Hi all, just a reminder that the ML-estimated band gap E_g of Nd4O3N2 is 2.2 eV. Hi all, just a reminder that the ML-estimated band gap E_g of Zn2.16InCu0.84S4 is 2.1 eV. Hi all, just a reminder that the ML-estimated melting temperature of Zn0.87Hg0.13Se is 1752 K. Hi all, just a reminder that the ML-estimated total thermal conductivity of Ca(LiO)2 is 16.2 W/(m K). Hi all, just a reminder that the ML-estimated lattice contribution to the thermal conductivity of GaO is 21.2 W/(m K). Hi all, just a reminder that the ML-estimated bulk modulus of orthorhombic Cs2Cr2Sr2OCl10 (Cmce, No. 64) is 21.5 GPa. Hi all, just a reminder that the ML-estimated Debye temperature of tetragonal LaB2Ni2 [P4/mbm, No. 127] is 409 K. Hi all, just a reminder that the ML-estimated average atomic volume of NaH8O4F is 8.78 Å³.